# Neural-network predictions for possibly hypothetical materials (not first-principles results)

According to ML-DFT (r2SCAN), dilute-limit Ti incorporation in fcc Pt has an enthalpy of solution from the pure element of -4.15 eV.
According to ML-r²SCAN+rVV10, a dilute S solute in C (space group P63/mmc) has an enthalpy of solution from the pure element of 4.54 eV.
According to ML-DFT (r2SCAN), dilute-limit Au incorporation in Ru (space group P63/mmc, hexagonal) has an enthalpy of solution from the pure element of 1.45 eV.
At the ML-DFT (r2SCAN) level, dilute-limit Nb incorporation in Rh (space group Fm-3m, cubic) shows an enthalpy of solution from the pure element of -2.01 eV.
According to ML-DFT (r2SCAN), a dilute As solute in Pd (space group Fm-3m) has an enthalpy of solution from the pure element of -0.95 eV.
According to ML-r²SCAN+rVV10, a dilute Rh solute in Bi (space group R-3m) has an enthalpy of solution from the pure element of 1.18 eV.